Surrogate-model predictions

According to ML-estimated r2SCAN+rVV10, the PtSi(101)/LaCuO2(01-12) interface (remark: this method failed a lab check: work of separation) has a separation work of 1.21 J m⁻².

At the ML-estimated r2SCAN+rVV10 level, the A15 W(110)/Al2TiO5(010) interface (remark: this method failed a lab check: work of separation) shows a separation work of 1.95 J m⁻².

According to ML-estimated r2SCAN+rVV10, the tetragonal YSi2(101)/Cu(100) interface has a separation work of 2.55 J m⁻².

At the ML-estimated r2SCAN+rVV10 level, Sr(111)/N-terminated Ti3AlN(001) (remark: this method has passed no lab check, and failed one on pairs that react) shows an ideal work of separation (W_sep) of 1.27 J m⁻².

At the ML-estimated r2SCAN+rVV10 level, the Zr3AlN(001)/LaMg(110) interface shows a separation work of 2.07 J m⁻².

According to ML-estimated r2SCAN+rVV10, P4/mmm MnPt(110) on Fm-3m LiI(110) (remark: this method failed a lab check: work of separation) has a separation work of 0.8 J m⁻².

At the ML-estimated r2SCAN+rVV10 level, the Ta2AlC(0001)/Ti3O(10-10) interface shows a separation work of 4.26 J m⁻².

According to ML-estimated r2SCAN+rVV10, the ZrGe2(001)/NdCd(110) interface has a separation work of 2.08 J m⁻².